compound & method & remark & result \\
\hline
In$_{0.6875}$Ga$_{0.3125}$As/Al$_{0.6875}$Ga$_{0.3125}$Sb heterojunction, strained to InAs (001) & ML-HSE06 + spin-orbit coupling & this method failed a lab check & barrier height for holes going from In$_{0.6875}$Ga$_{0.3125}$As to Al$_{0.6875}$Ga$_{0.3125}$Sb -0.2 eV \\
In$_{0.1875}$Al$_{0.0625}$Ga$_{0.75}$As/GaAs$_{0.9375}$Sb$_{0.0625}$ heterojunction, strained to GaAs (001) & ML-HSE06 + spin-orbit coupling & this method failed a lab check & barrier height for holes going from In$_{0.1875}$Al$_{0.0625}$Ga$_{0.75}$As to GaAs$_{0.9375}$Sb$_{0.0625}$ -0.1 eV \\
In$_{0.25}$Al$_{0.75}$P/InAs$_{0.375}$P$_{0.625}$ heterojunction, strained to GaAs (001) & ML-HSE06 + spin-orbit coupling & this method failed a lab check & barrier height for holes going from In$_{0.25}$Al$_{0.75}$P to InAs$_{0.375}$P$_{0.625}$ -0.8 eV \\
In$_{0.25}$Al$_{0.125}$Ga$_{0.625}$As/MgS heterojunction, strained to GaAs (001) & ML-HSE06 + spin-orbit coupling & this method failed a lab check & barrier height for holes going from In$_{0.25}$Al$_{0.125}$Ga$_{0.625}$As to MgS 2.5 eV \\